Output of a DFT surrogate for possibly hypothetical materials (not simulated directly).

compound, symmetry, method, energy at which direct absorption first reaches 10 per micrometre [eV]
Ca3Cd9SrTe16Zn3, "P-1, #2", ML-r²SCAN shifted to the HSE06 gap + SOC, 2.84
CaGeSe2, R-3m, ML-r²SCAN+rVV10 shifted to the HSE06 gap, 2.69